Estimates, from a fitted model

ML-estimated band gap energy [eV]
Tl$_{0.99}$Ag$_{0.01}$Se$_{2}$ = 1.17
SrCoRhS2F4 = 1.84
Cu$_{0.645}$Ga$_{0.615}$Ge$_{0.38}$S$_{0.5}$Se$_{1.5}$ = 1.75
Nd3Mo0.01W0.99Cl3O6 = 3.55
Cs$_{6}$GaCl$_{3}$O$_{3}$ = 3.67
SrLaAgS$_{3}$ = 2.71
Cd$_{0.1}$In$_{0.99}$Te$_{0.01}$As$_{0.9}$ = 0.46
Ni0.092Mg0.828In2O4 = 3.41
chlorine dioxide = 4.25
SiBiTe$_{0.3}$Se$_{2.7}$ = 0.65
La$_{3}$SiS$_{6}$Cl = 3.22
Ba$_{2}$SbFeAg$_{2}$S$_{6}$ = 1.25
Sr$_{2}$NiMoS$_{6}$ = 0.63
NaSiAsSe$_{4}$ = 2.08
CsEuSnSe$_{4}$ = 1.33
Ge$_{0.1}$Sn$_{0.9}$O$_{2}$ = 3.84
Sr$_{3}$PN = 1.31
TeF2 = 3.08
NaZnAsS$_{4}$ = 2.64
Y2Se3 = 2.22
Sb4(SeO)3 = 1.54
MoSb$_{0.04}$Te$_{1.96}$ = 0.86
Ti$_{0.98}$V$_{0.02}$Se$_{2}$ = 0.07
CuLi$_{0.75}$C$_{0.25}$SOI$_{0.04}$ = 2.07